Output of a DFT surrogate

We ran ML-HSE on tetragonal MgB₂SnN₄ (I4̄2m, No. 121) and found that its predicted band gap is 3.4 eV.
We ran ML-HSE on monoclinic Li₂Ag₂B₃NO₈ (Cm, No. 8) and found that its predicted band gap is 2.8 eV.